{"formula": "BaAl4O7", "sg": "C2/c", "case": "(111) surface", "xc": "ML-r²SCAN+rVV10", "E_vac − E_VBM [eV]": 5.7}
{"formula": "Sr2V3O8", "sg": "C2/m", "case": "(10-1) surface", "xc": "ML-r2SCAN meta-GGA", "E_vac − E_VBM [eV]": 3.9}